{"formula": "SiBLaOxNy glass (Si:B:La = 52:40:8, O:N = 43:57)", "xc": "ML-r2SCAN+rVV10", "remark": "a learned potential made the glass", "density [g/cm³]": 2.9}